compound  symmetry  system  method  remark  result
AgCuZnSnTe4  No. 82  Li_Zn, at the defect's most favorable μ limit  ML-r2SCAN+rVV10 with HSE06 band edges  further charges may be stable  formation energy with Fermi level in mid gap 0.15 eV
W  Pm-3n  dilute La solute  ML-r2SCAN  -  heat of solution from its element 5.23 eV